Al₇BN₈ (Cm, no. 8) by ML-r2SCAN meta-GGA → mean linear thermal expansion at 300 K 4 ppm/K
Cs₂XeF₆ (Cmce, no. 64), Xe monovacancy (VXe) by ML-HSE06 hybrid DFT (remark: further charges may be stable) → transition level above valence band (+1/0) 1.2 eV
largely disordered Zn₃Pt/a-ZrO₂ gate stack by ML-r2SCAN meta-GGA (remark: a learned potential made the glass) → unrelaxed work of separation 1.3 J/m²
Ba₂Hf₄Mg₄Mo₃O₂₂ (P1̄, no. 2) by ML-r2SCAN meta-GGA (remark: without LO-TO splitting) → top optical phonon 848 cm-1
Nd₂BeSe₄ (Fd3̄m, no. 227) by ML-r2SCAN meta-GGA → shear modulus 23 GPa
rhenium (P6₃/mmc, no. 194), dilute-limit Al incorporation by ML-r2SCAN meta-GGA → heat of solution from its element -0.2 eV
Ca(111)/BaO(110) (rock salt type) by ML-r2SCAN+rVV10 (remark: this method failed a lab check) → work of separation 1.2 J/m²
amorphous La44Hf34Nb22 oxide by ML-r2SCAN with HSE06's shift (remark: a learned potential made the glass; this method failed a lab check) → estimated Tauc gap 4.7 eV
Ti₁₄SiO₃₀ (P4̄2m, no. 111) by ML-r2SCAN meta-GGA → bulk modulus 198 GPa
HgAl2GeAs4 (I-4), (103) surface by ML-r2SCAN+rVV10 → ionization energy 5.3 eV
Ca₄Sn₉Ge₃S₁₆ (P1, no. 1) by ML-r2SCAN+rVV10 → mean electron mass 0.5 m_e
amorphous Pr0.7Er0.3O1.5 on Ge by ML-r2SCAN with hybrid band edges (remark: a learned potential made the glass; this method failed a lab check; 4f levels left out) → electron barrier 2.6 eV
RbNa2BS3 (Pmmn) by an ML model of an optimally tuned hybrid with spin-orbit coupling → estimated band gap 5.0 eV
Pnma IrSi(101) on I-42d MgGeP2(110) by ML-r2SCAN+rVV10 with HSE06 band edges (remark: this method failed a lab check) → electron barrier 1.0 eV
Ba₃InN₃ (P4/mmm, no. 123), (210) surface by ML-r2SCAN meta-GGA → surface energy 0.5 J/m2
NbIr(110) (P4/mmm) deposited on SnO₂(101) (P4₂/mnm) by ML-r2SCAN+rVV10 (remark: this method failed a lab check) → work of separation 3.8 J/m²
Zn₃InFeO₆ (R3m, no. 160) by ML-r2SCAN meta-GGA → mean lattice thermal conductivity with one isotope of each element at 300 K by the Boltzmann equation in r2SCAN 25 W/(m K)
Sr₂CeCu₂S₅ (C2/m, no. 12), (110) surface, from the bulk band edges by ML-r2SCAN meta-GGA → ionization energy 4.9 eV
Hg2CdTe2Se (Cmc21), (100) surface by ML-r2SCAN+rVV10 → surface energy 0.2 J/m2
amorphous Se₀.₆₇As₀.₁₈Si₀.₁₅ by ML-r2SCAN+rVV10 (remark: a learned potential made the glass) → Young's modulus 13 GPa
Pt(111)/1L-SnO junction by ML-r2SCAN+rVV10 with HSE06 band edges (remark: this method failed a lab check) → electron barrier 1.8 eV
LaAlN₂ (P3₁21, no. 152) by ML-r2SCAN meta-GGA → shear modulus 81 GPa
Sc₅Si₂Te₂ (P2/m, no. 10) by ML-r2SCAN meta-GGA → plasma frequency 2.0 eV
In₀.₇₅Al₀.₂₅As₀.₅P₀.₅–InₓAl₁₋ₓAs (x = 0.4375) heterointerface, (001) orientation, at the in-plane lattice constant of InP by ML-HSE06 + spin-orbit coupling (remark: this method failed a lab check) → hole barrier from the first layer into the second 0.0 eV
SiGeRuO₆ (P3m1, no. 156) by ML-r2SCAN meta-GGA → mean electron mass 5 m_e
Ga₂Al (C2/m, no. 12), vacancy-mediated Al self-diffusion, path: the easiest by ML-r2SCAN on a learned potential's paths → migration barrier 0.6 eV
Rb₂Sb₄S₇ (P2₁/c, no. 14) by ML-r2SCAN meta-GGA → energy of formation -0.7 eV/atom
CsLaSeO (R3m) by ML-r2SCAN+rVV10 → mean electron mass 0.6 m_e
Mo(100)/1L-MoS₂ junction by ML-r2SCAN+rVV10 with HSE06 band edges (remark: this method failed a lab check) → electron barrier 0.8 eV
GaN(0001̄) covered by Pd₂Ga by ML-r2SCAN meta-GGA → interface energy 1.7 J/m²
amorphous Se₀.₅₇Te₀.₃As₀.₁₃ by ML-r2SCAN with HSE06's shift (remark: a learned potential made the glass; this method failed a lab check) → estimated Tauc gap 0.9 eV
amorphous Se85H15 at 3.365 g/cm³ by ML-r2SCAN+rVV10 (remark: a learned potential made the glass) → formation energy 0.3 eV/atom